Estimates, from a fitted model

Each compound, then its ML-estimated refractive index
SrH2Cl2O7 is 1.56
KTlMoH4O6 is 1.74
NH3.25Na0.75MnF3 is 1.44
tellurium tetrabromide is 2.41
Ba3CrPSe3 is 2.77
Zn2TeI is 2.52
GaCo2F9 is 1.57
Cs2CuH4Cl4O2 is 1.64
Ga0.9866Ta0.4934Nb0.5Fe0.0006Cr0.0194O4 is 2.15
Mg7Pt3O12F2 is 2.02
RbBaTb2NO7 is 1.83
PbY2O3F2 is 1.98
Sr2PtO4 is 2.20
Na2Mg2S3O12 is 1.54
H1.96Rb0.04S is 1.67
Sr3Hf6Fe2O18 is 2.11